Approximate values from a learned model for known or invented materials

formula, symmetry, method, modulus of rigidity [GPa]
Mn8WGe15O40, No. 2, ML-r²SCAN+U, 80